Estimates for ideal, clean interfaces

formula & functional & remark & interfacial work of separation [J/m^2] \\
\hline
VB(111) [Cmcm]/Ti3AlC(100) [Pm-3m] interface & ML-estimated r2SCAN+rVV10 & - & 4.4 \\
Gd2BiO2(001) [I4/mmm]/CaMg2As2(10-11) [P-3m1] interface & ML-estimated r2SCAN+rVV10 & this method failed a lab check: work of separation & 1.06 \\